monoclinic Zr5Fe12P8 in Pm, no. 6 / ML-DFT-r2SCAN / bare plasma frequency ω_pl: 1.19 eV
ScCuPdRh in Cmmm / ML-DFT-r2SCAN / bare plasma frequency ω_pl: 4.44 eV
monoclinic Ga2Sn3B4O9 in Pm, no. 6 / ML-DFT-r2SCAN / ħω_p (r²SCAN): 3.25 eV
tetragonal FePd7 in I4/mmm, no. 139 / ML-DFT-r2SCAN / bare plasma frequency ω_pl: 5.39 eV
hexagonal Ti4AlPN2 in P-6m2, no. 187 / ML-DFT-r2SCAN / bare plasma frequency ω_pl: 2.91 eV
orthorhombic DyTiAl in Pnma, no. 62 / ML-DFT-r2SCAN / bare plasma frequency ω_pl: 1.52 eV
orthorhombic CrNi2Pd in Pmmn, no. 59 / ML-DFT-r2SCAN / bare plasma frequency ω_pl: 2.95 eV
monoclinic Cu8GaAl2 in C2/m, no. 12 / ML-r2SCAN, from the Fermi surface / mean plasma energy ħω_p: 7.74 eV
monoclinic Nb2CoAg2 in C2/m, no. 12 / ML-DFT-r2SCAN / bare plasma frequency ω_pl: 3.33 eV
hexagonal ScMnPd in P-62m, no. 189 / ML-DFT-r2SCAN / bare plasma frequency ω_pl: 2.64 eV
orthorhombic Pr2BeAlN2 in Imma, no. 74 / ML-r2SCAN, from the Fermi surface / mean plasma energy ħω_p: 3.33 eV
AlGa7Ni4N4 in Pmmn / ML-DFT-r2SCAN / bare plasma frequency ω_pl: 3.55 eV
monoclinic Y16Ge6P2Pd3Se7 in C2, no. 5 / ML-r2SCAN+rVV10 / bare plasma frequency ω_pl: 1.30 eV
BaCa2Mg2BiAs in Immm / ML-r2SCAN+rVV10 / bare plasma frequency ω_pl: 1.88 eV
Pu18Ta11Fe3Ag2 in P3m1 / ML-DFT-r2SCAN / bare plasma frequency ω_pl: 1.35 eV
Ni2PtZn in I-4m2 / ML-DFT-r2SCAN / bare plasma frequency ω_pl: 5.36 eV
La5Pb3Te in P63/mcm / ML-DFT-r2SCAN / bare plasma frequency ω_pl: 1.27 eV
tetragonal Mn8Al2CdSb in P-4m2, no. 115 / ML-DFT-r2SCAN / bare plasma frequency ω_pl: 2.51 eV
tetragonal TiCuGe2 in P4/nmm, no. 129 / ML-DFT-r2SCAN / bare plasma frequency ω_pl: 4.07 eV
monoclinic La8FeCo2 in C2/m, no. 12 / ML-DFT-r2SCAN / bare plasma frequency ω_pl: 2.13 eV
tetragonal Cr2W9Ga in P4/mmm, no. 123 / ML-DFT-r2SCAN / bare plasma frequency ω_pl: 3.84 eV
Sr3Ca2In17Pd6Rh10 in Cmcm / ML-DFT-r2SCAN / bare plasma frequency ω_pl: 2.90 eV
monoclinic CeTa4AgS3I7 in Pc, no. 7 / ML-r2SCAN+rVV10, from the Fermi surface / mean plasma energy ħω_p: 0.94 eV
tetragonal TiTaSi in I4/mmm, no. 139 / ML-DFT-r2SCAN / bare plasma frequency ω_pl: 4.02 eV
La3Ru2RhSn3 in P-62m / ML-DFT-r2SCAN / bare plasma frequency ω_pl: 2.80 eV
SiSn3Hg3W5 in P63mc / ML-DFT-r2SCAN / bare plasma frequency ω_pl: 2.61 eV
tetragonal EuNi2As2 in I4/mmm, no. 139 / ML-DFT-r2SCAN / bare plasma frequency ω_pl: 3.73 eV
rhombohedral La10Ni2PRh3 in R3, no. 146 / ML-DFT-r2SCAN / bare plasma frequency ω_pl: 1.53 eV
orthorhombic Mn9Ga6Fe12Co3Ge2 in Cmmm, no. 65 / ML-DFT-r2SCAN / bare plasma frequency ω_pl: 3.20 eV
orthorhombic Sc3Pt6Si2 in Cmme, no. 67 / ML-DFT-r2SCAN / bare plasma frequency ω_pl: 2.98 eV
hexagonal Zr27PTe26 in P-6m2, no. 187 / ML-DFT-r2SCAN / bare plasma frequency ω_pl: 1.78 eV
tetragonal NbV4Pt5 in P4/mmm, no. 123 / ML-DFT-r2SCAN / bare plasma frequency ω_pl: 4.07 eV